Compound  Space group  Functional  Resistivity ρ at 300 K [uOhm cm]
BiScSe  P4/nmm, #129  ML-r²SCAN  31.3
Ni3Al7  Im-3m, #229  ML-r²SCAN  11.3